Rough figures, taken from calculations and perturbed at random

* monoclinic HfO2, nearest-neighbor pair of an O_i interstitial and an O interstitial: approximate HSE06 transition level above valence band (+2/+1) 1.06 eV
* corundum (Al2O3), Si atom occupying an Al site beside Cl on the O site: approximate HSE06 +2/0 level below the conduction band minimum 1.82 eV
* wurtzite GaN, O on N's site next to a vacancy of Ga: approximate HSE06 +1/0 charge-state transition energy above the VBM 0.82 eV